crystal  space group  case  functional  remark  result
GaAs/In0.3125Al0.6875As0.125P0.875 on GaAs(110)  -  -  ML-HSE06 + SOC  this method failed a lab check  valence band discontinuity ΔE<sub>v</sub> (positive if higher in the first layer) 0.7 eV
ZnO(000-1) with a Ni overlayer  -  -  ML-DFT (r2SCAN)  -  interfacial energy γ 1.8 J/m²
K<sub>3</sub>LiMo<sub>3</sub>Se<sub>5</sub>  P-1  K–Li exchange defect, charge: 0  ML-DFT (r2SCAN)  -  formation energy of a close antisite pair 1.7 eV
amorphous Al67Co17Si16 oxide  -  -  ML-r²SCAN with HSE06's shift  a learned potential made the glass; this method failed a lab check  estimated optical band gap (Tauc) 4.5 eV
NiGaAlO<sub>4</sub>  C2/m  -  ML-r²SCAN+U  -  hole effective mass m<sub>h</sub>* 3 m_e
Sc<sub>5</sub>Zr<sub>3</sub>  P4/mmm  -  ML-DFT (r2SCAN)  -  formation energy 0.1 eV per atom
26.5Sc<sub>2</sub>O<sub>3</sub>·25Y<sub>2</sub>O<sub>3</sub>·48.5SiO<sub>2</sub> glass  -  -  ML-DFT (r2SCAN)  a learned potential made the glass  estimated E<sub>g</sub> including tail states 4.4 eV
C<sub>17</sub>H<sub>12</sub>O<sub>3</sub>S  P2<sub>1</sub>  -  ML-r²SCAN+rVV10  -  electron effective mass m* 8 m_e
As<sub>5</sub>Sb<sub>23</sub>Te<sub>16</sub>Se<sub>56</sub> glass  -  -  ML-r²SCAN+D3  a learned potential made the glass  estimated E<sub>g</sub> excluding tail states 1.1 eV
V3Hf on amorphous SiO2  -  -  ML-DFT (r2SCAN)  a learned potential made the glass; this method failed a lab check  EWF 3.7 eV
TiAl(101) on Al-ended Ta2AlC(0001) (211 MAX structure)  -  -  ML-r²SCAN+rVV10  this method failed a lab check  work of separation W<sub>sep</sub> 3.4 J/m²
Lu3CuO6  Ibca  -  ML-hybrid DFT (HSE06)  -  estimated energy gap 2.0 eV
Mg<sub>3</sub>Al<sub>2</sub>Zn<sub>2</sub>CdAg<sub>12</sub>Au<sub>2</sub>  Cmmm  -  ML-DFT (r2SCAN)  -  modulus of elasticity in shear 27 GPa
Sr<sub>8</sub>Ca<sub>18</sub>MgO<sub>27</sub>  R-3m  (0001) surface  ML-DFT (r2SCAN)  -  ionization potential 3.9 eV
R-3 MgPdF6(0001) on Pnna GeAsSe(001)  -  -  ML-r²SCAN+rVV10 with HSE06 band edges  -  valence band discontinuity ΔE<sub>v</sub> (positive if higher in the film) -3.1 eV
KLiTe  P4/nmm  Te vacancy  ML-hybrid DFT (HSE06)  further charges may be stable  (+1/0) level relative to the valence band maximum 2.1 eV
largely disordered LaRh on amorphous SiO2  -  -  ML-DFT (r2SCAN)  a learned potential made the glass; this method failed a lab check  EWF 3.0 eV
CaTcGe<sub>2</sub>WO<sub>10</sub>  P2  Ca vacancy hopping, ion charge: 2, path: the easiest  ML-HSE06 on a learned potential's paths  -  migration barrier E<sub>m</sub> 3.1 eV
GaSb/In<sub>0.5</sub>Al<sub>0.5</sub>As<sub>0.4375</sub>Sb<sub>0.5625</sub> heterostructure grown on GaSb(001)  -  -  ML-HSE06 + SOC  this method failed a lab check  valence band discontinuity ΔE<sub>v</sub> (positive if higher in the first layer) 0.4 eV
La3Pd2Sn3  Cmcm  -  ML-DFT (r2SCAN)  -  K<sub>0</sub> 72 GPa
diamond(111) with a Sc<sub>5</sub>Pb<sub>3</sub> overlayer  -  -  ML-r²SCAN with HSE06 band edges  this method failed a lab check  n-type Schottky barrier 4.0 eV
MgGeP<sub>2</sub> (magnesium germanium phosphide)  I-42d  Zn<sub>Ge</sub>  an ML model of the study of a defect (r²SCAN, against HSE06's band edges)  further charges may be stable  defect formation energy (DFE) with E<sub>F</sub> at the center of the band gap, under defect-favoring growth conditions 1.5 eV
crystalline NbWC2 on amorphous Al2O3 with 4.5 O/nm² between them  -  -  ML-DFT (r2SCAN)  a learned potential made the glass; this method failed a lab check  EWF 4.3 eV
Fe<sub>2</sub>(C<sub>2</sub>O<sub>4</sub>)(HPO<sub>4</sub>)<sub>2</sub>·2H<sub>2</sub>O  P-1  -  ML-r²SCAN+U+rVV10  without LO-TO splitting  ω<sub>max</sub>(Γ) 3558 cm⁻¹
Ge<sub>10</sub>Te<sub>9</sub>Se<sub>81</sub> glass  -  -  ML-r²SCAN+rVV10  a learned potential made the glass  ρ 4.4 g/cm3
Sr<sub>3</sub>CuRuO<sub>6</sub>  C2/c  -  ML-r²SCAN+U  -  hole effective mass m<sub>h</sub>* 5 m_e
NaLiMgSe<sub>2</sub>  P3m1  Li<sub>Se</sub>, in the growth limit that most favours this defect  ML-r²SCAN+rVV10 with HSE06 band edges  further charges may be stable  defect formation energy at mid-gap 1.1 eV
Ni(111)/1L MoTe<sub>2</sub> junction  -  -  ML-r²SCAN+rVV10 with HSE06 band edges  this method failed a lab check  n-type Schottky barrier 0.7 eV
LiKV<sub>2</sub>O<sub>6</sub>  C2/c  -  ML-DFT (r2SCAN)  -  electron effective mass m* 8 m_e
1L MoTe<sub>2</sub> covered by a-SnO<sub>2</sub>  -  -  ML-r²SCAN with hybrid band edges  a learned potential made the glass; this method failed a lab check  electron tunneling barrier -1.7 eV
Al<sub>0.0625</sub>Ga<sub>0.9375</sub>As<sub>0.5</sub>Sb<sub>0.5</sub>/InP<sub>0.75</sub>As<sub>0.25</sub> heterostructure grown on In<sub>0.75</sub>Al<sub>0.25</sub>As(001)  -  -  ML-HSE06 + SOC  this method failed a lab check  conduction band discontinuity ΔE<sub>c</sub> (positive if higher in the second layer) -0.2 eV
BP(001) with a Ru<sub>2</sub>P overlayer  -  -  ML-DFT (r2SCAN)  -  interfacial energy γ 1.1 J/m²